{"compound": "a-Al₀.₉₂Sr₀.₀₈Ox", "method": "ML-r2SCAN+rVV10", "remark": "a learned potential made the glass", "formation energy [eV/atom]": -3.24}
{"compound": "MgV₅Ru₆", "space_group": "#71", "method": "ML-DFT (r2SCAN)", "predicted band gap [eV]": 0.00}
{"compound": "ZrO₂ with a Cu₃Tc overlayer", "method": "ML-DFT (r2SCAN)", "remark": "a learned potential made the glass; this method failed a lab check", "effective work function [eV]": 4.08}
{"compound": "CrIrPt", "space_group": "#107", "method": "ML-DFT (r2SCAN)", "plasma frequency [eV]": 5.09}
{"compound": "InGaAs₂ (110) covered by CaSi", "method": "ML-DFT (r2SCAN)", "interface energy [J/m²]": -0.54}
{"compound": "Sr3Nb4Fe2PdPt26", "space_group": "P4/mmm", "method": "ML-DFT (r2SCAN)", "energy of formation [eV per atom]": -0.61}
{"compound": "ThIrGe₃(001) slab", "space_group": "#107", "method": "ML-DFT (r2SCAN)", "surface energy [J/m²]": 1.23}
{"compound": "RbBrClF", "space_group": "#19", "method": "ML-hybrid DFT (HSE06)", "predicted band gap [eV]": 4.04}
{"compound": "Ga3RhO6", "space_group": "R-3", "system": "Rh and Ga on each other's sites, charge: 0", "method": "ML-DFT (r2SCAN)", "energy to exchange two nearby atoms [eV]": 0.55}
{"compound": "β-Al0.25In0.25Ga1.5O3/β-In0.25Ga1.75O3 on β-Al0.5In0.25Ga1.25O3(010)", "method": "an ML model of a dielectric-dependent hybrid+SOC", "remark": "this method failed a lab check", "electron barrier from the first layer into the second [eV]": -0.22}
{"compound": "Tl2ZnPdF6", "space_group": "P4/mmm", "system": "F migration by the vacancy mechanism, charge: -1, path: the easiest", "method": "ML-r2SCAN on a learned potential's paths", "migration barrier [eV]": 0.31}
{"compound": "CaGa2O4", "space_group": "Pnma", "method": "ML-r2SCAN and HSE06", "static permittivity": 14.2}
{"compound": "RuNb₆Cl₁₈(11-20) slab", "space_group": "#148", "system": "from the bulk band edges", "method": "ML-r2SCAN+rVV10", "ionization potential [eV]": 5.71}
{"compound": "SrCaSn2O6", "space_group": "Pmn21", "method": "ML-DFT (r2SCAN)", "remark": "without LO-TO splitting", "top optical phonon [cm⁻¹]": 738}
{"compound": "FeNbO4", "space_group": "C2/m", "system": "(001) surface", "method": "an ML model of the study of adsorption in HSE06+D4 (starting from r2SCAN's structures)", "adsorption energy of OH by HSE06+D4 [eV]": 2.01}
{"compound": "ScHf2Ti6N11", "space_group": "C2/m", "method": "ML-DFT (r2SCAN)", "shear modulus [GPa]": 155}
{"compound": "Y₄In₂O₉(011) slab", "space_group": "#14", "system": "from the bulk band edges", "method": "ML-hybrid DFT (HSE06)", "ionization potential [eV]": 6.65}
{"compound": "monolayer α-In2Se3 (octahedral In down) on TiN(110)", "method": "ML-r2SCAN+rVV10 with HSE06 band edges", "remark": "this method failed a lab check", "electron barrier [eV]": -0.15}
{"compound": "Pd₂AuZn₃", "space_group": "#123", "method": "ML-DFT (r2SCAN)", "predicted band gap [eV]": 0.00}
{"compound": "Cs₃Ca₇Cu₉NiO₁₉", "space_group": "#4", "method": "ML-r2SCAN+U", "remark": "without LO-TO splitting", "top optical phonon [cm⁻¹]": 653}
{"compound": "TbTe (100)/SiO₂ (001) [P4₁2₁2] stack, lattice match 2", "method": "ML-r2SCAN+rVV10", "remark": "this method failed a lab check", "work of separation [J/m²]": 1.76}
{"compound": "LiThMg₄(221) slab", "space_group": "#65", "method": "ML-DFT (r2SCAN)", "surface energy [J/m²]": 0.87}
{"compound": "MoCo₄Al", "space_group": "#216", "method": "ML-DFT (r2SCAN)", "predicted band gap [eV]": 0.00}
{"compound": "amorphous Ge86Ta14 oxide", "method": "ML-hybrid DFT (HSE06)", "remark": "a learned potential made the glass", "predicted gap with tail states [eV]": 4.91}